Estimated by a model fitted to DFT

We ran surrogate HSE06 on the Va_Si–Re_Si complex in 4H-SiC (No. 186) (remark: shallow levels aren't counted) and found that its (-/2-) thermodynamic transition level above the valence band edge is 2.38 eV.

We ran ML-estimated r²SCAN on migration of the argon interstitial in HfSiO4 (No. 141) (zircon-type, neutral) and found that its migration barrier is 0.23 eV.

We ran estimated r²SCAN on La migration by the interstitial mechanism in CaF2 (Fm-3m) (fluorite-type, charge +3) and found that its migration barrier is 2.75 eV.

We ran surrogate HSE06 on interstitial Cu next to interstitial H in α-Al2O3 (R-3c) (remark: shallow levels aren't counted) and found that its (2+/0) thermodynamic transition level above the valence band edge is 4.87 eV.